Estimated by a model fitted to DFT

crystal & symmetry & system & method & result \\
\hline
CuAu-I ordered In$_{0.5}$Ga$_{0.5}$As & - & Mn$_\text{In}$–V$_\text{In}$ complex, ordered alloy & ML-estimated HSE06 & binding energy of the complex for neutral defects (energy released on pairing) 0.18 eV \\
theta-aluminum(III) oxide & - & C$_\text{O}$–Ti$_\text{Al}$ complex & estimated HSE06 & binding energy of the complex for (C$_\text{O}$-Ti$_\text{Al}$)$^{3+}$ formed from C$_\text{O}^{2+}$ + Ti$_\text{Al}^{+}$ (energy released on pairing) -0.79 eV \\
bixbyite diindium trioxide & No. 206 & C$_\text{O}$–K$_\text{i}$ complex & ML-estimated HSE06 & binding energy of the complex for (C$_\text{O}$-K$_\text{i}$)$^{2+}$ formed from C$_\text{O}^{2+}$ + K$_\text{i}^{+}$ + e⁻ (energy released on pairing) -0.26 eV \\
diamond-cubic Ge & Fd-3m & N on Ge's site next to Te on Ge's site & ML-estimated HSE06 & binding energy of the complex for (N$_\text{Ge}$-Te$_\text{Ge}$)$^{+}$ formed from N$_\text{Ge}^{-}$ + Te$_\text{Ge}^{2+}$ (energy released on pairing) 1.77 eV \\
InGaZnO$_{4}$ (indium gallium zinc oxide) & No. 10 & Ga$_\text{In}$–Zn$_\text{Ga}$ complex, ordered alloy & surrogate HSE06 & binding energy of the complex for (Ga$_\text{In}$-Zn$_\text{Ga}$)$^{0}$ formed from Ga$_\text{In}^{0}$ + Zn$_\text{Ga}^{0}$ (energy released on pairing) 0.14 eV \\
alpha-quartz silicon(IV) oxide & - & Zn$_\text{Si}$–Na$_\text{i}$ complex & ML-HSE06 & binding energy of the complex for Fermi level at the valence band maximum (energy released on pairing) 0.12 eV \\
baddeleyite-type hafnium(IV) oxide & - & Nb replacing Hf next to vanadium in an interstitial position & ML-HSE06 & binding energy of the complex for (Nb$_\text{Hf}$-vanadium$_\text{i}$)$^{2+}$ formed from Nb$_\text{Hf}^{+}$ + vanadium$_\text{i}^{+}$ (energy released on pairing) 0.1 eV \\
β-gallium sesquioxide & No. 12 & Li$_\text{i}$–Mn$_\text{i}$ complex & ML-estimated HSE06 & binding energy of the complex for neutral defects (energy released on pairing) 0.17 eV \\
zinc-blende Si$_{0.5}$Ge$_{0.5}$ & - & Sb replacing Si next to vanadium replacing Si, ordered alloy & estimated HSE06 & binding energy of the complex for (Sb$_\text{Si}$-vanadium$_\text{Si}$)$^{+}$ formed from Sb$_\text{Si}^{+}$ + vanadium$_\text{Si}^{0}$ (energy released on pairing) 0.08 eV \\
HfSiO4 & I41/amd & Hf on O's site next to Sr on Hf's site & ML-predicted HSE06 & binding energy of the complex for (Hf$_\text{O}$-Sr$_\text{Hf}$)$^{4-}$ formed from Hf$_\text{O}^{2-}$ + Sr$_\text{Hf}^{2-}$ (energy released on pairing) -0.75 eV \\
alpha-tin(II) oxide & No. 129 & N$_\text{O}$–S$_\text{O}$ complex & ML-HSE06 & binding energy of the complex for (N$_\text{O}$-S$_\text{O}$)$^{0}$ formed from N$_\text{O}^{-}$ + S$_\text{O}^{0}$ + h⁺ (energy released on pairing) 0.27 eV \\
cubic Sc2O3 & Ia-3 & As on Sc's site next to Ga on Sc's site & surrogate HSE06 & binding energy of the complex for (As$_\text{Sc}$-Ga$_\text{Sc}$)$^{2-}$ formed from As$_\text{Sc}^{2-}$ + Ga$_\text{Sc}^{0}$ (energy released on pairing) 0.34 eV \\
C & Fd-3m & Bi on C's site next to Bi on C's site & ML-predicted HSE06 & binding energy of the complex for neutral defects (energy released on pairing) 1.86 eV \\
wurtzite gallium mononitride & - & F$_\text{N}$–Ga$_\text{i}$ complex & ML-estimated HSE06 & binding energy of the complex for Fermi level at the valence band maximum (energy released on pairing) -2.47 eV \\
4H-carborundum & - & Cl$_\text{C}$–F$_\text{C}$ complex & estimated HSE06 & binding energy of the complex for Fermi level at the valence band maximum (energy released on pairing) -2.36 eV \\
monoclinic zirconium(IV) oxide & No. 14 & Ca$_\text{Zr}$–Ga$_\text{O}$ complex & ML-predicted HSE06 & binding energy of the complex for (Ca$_\text{Zr}$-Ga$_\text{O}$)$^{-}$ formed from Ca$_\text{Zr}^{2-}$ + Ga$_\text{O}^{+}$ (energy released on pairing) 1.07 eV \\